Surrogate-model predictions

[surrogate r2SCAN+rVV10] I4/m Ba2CaWO6(110) on F-43m VFeSb(100): W_sep = 2.02 J/m²
[surrogate r2SCAN+rVV10] cubic HfW2 (110) on an orthorhombic FeAs2 (010) substrate (remark: this method failed a lab check: work of separation): W_sep = 3.71 J/m²
[surrogate r2SCAN+rVV10] C2/m Nb2Se(100) on C2/m MgV2O6(10-1) (remark: this method failed a lab check: work of separation): W_sep = 2.31 J/m²
[surrogate r2SCAN+rVV10] Fm-3m ScSe(100) on P4/nmm BaHCl(101) (remark: this method failed a lab check: work of separation): W_sep = 0.59 J/m²
[surrogate r2SCAN+rVV10] orthorhombic FeAl3Si2 (001) on a cubic NiMnSb (100) substrate: W_sep = 3.65 J/m²
[surrogate r2SCAN+rVV10] Al (001)/In2O3 (11−20) (corundum structure) interface (remark: this method failed a lab check: a work of adhesion's change between two substrates): W_sep = 2.48 J/m²
[surrogate r2SCAN+rVV10] tetragonal CuAu (101) on a rhombohedral RbHoS2 (10-14) substrate (remark: this method failed a lab check: work of separation): W_sep = 0.99 J/m²
[surrogate r2SCAN+rVV10] P-31c Ti6O(0001) on Pm-3m ScAl3(111): W_sep = 3.88 J/m²
[surrogate r2SCAN+rVV10] P63/mmc Re(10-10) on R-3m RbLaS2(0001) (remark: this method failed a lab check: work of separation): W_sep = 0.35 J/m²
[surrogate r2SCAN+rVV10] hexagonal LiPd (0001) on a cubic LaCd (100) substrate: W_sep = 3.33 J/m²
[surrogate r2SCAN+rVV10] rhombohedral RbTbSe2 (10-11) on a trigonal MgBr2 (0001) substrate: W_sep = 0.17 J/m²
[surrogate r2SCAN+rVV10] I41/amd YSi2(001) on I41/amd Sn(100): W_sep = 1.13 J/m²